Estimated by a model fitted to DFT

* Re (101̄1) with a Pd (100) overlayer: ML-r²SCAN+rVV10 ideal work of separation 5.09 J/m^2
* Ba₃MgNb₂O₉ (011̄1) with a Pt (100) overlayer: ML-r²SCAN+rVV10 (remark: this method failed a lab check: work of separation) ideal work of separation 1.99 J/m^2
* I-42d ZnSnSb2(110) on P6222 CrSi2(10-10): ML-r²SCAN+rVV10 ideal work of separation 1.97 J/m^2
* Pnma Fe3C(110) on P-6m2 NbN(10-10): ML-r²SCAN+rVV10 ideal work of separation 2.86 J/m^2
* Nb₃Te₄ (101̄0) with a FeNi₃ (100) overlayer: ML-r²SCAN+rVV10 ideal work of separation 2.22 J/m^2
* P63/mcm Y5Ge3(10-10) on P63/mmc V2GaC(10-10): ML-r²SCAN+rVV10 ideal work of separation 2.06 J/m^2
* Ta₃N₅ (110) with a NiS (101̄1) overlayer: ML-r²SCAN+rVV10 (remark: this method failed a lab check: work of separation) ideal work of separation 1.03 J/m^2
* P-3m1 CaCd2P2(10-11) on P-1 HfZrO4(101) [baddeleyite (-101)]: ML-r²SCAN+rVV10 ideal work of separation 1.06 J/m^2
* SnSb₂Te₄ (0001) with a Ta (110) overlayer: ML-r²SCAN+rVV10 (remark: this method failed a lab check: work of separation) ideal work of separation 2.66 J/m^2
* Co₂FeAl (110) with a Mg (101̄1) overlayer: ML-r²SCAN+rVV10 ideal work of separation 2.48 J/m^2
* Pm-3m TmIn3(111) on F-43m BP(111)B: ML-r²SCAN+rVV10 (remark: this method failed a lab check: work of separation) ideal work of separation 2.13 J/m^2
* Bi₄O₇ (010) with a Co₂AlSi₂ (0001) overlayer: ML-r²SCAN+rVV10 (remark: this method failed a lab check: work of separation) ideal work of separation 1.65 J/m^2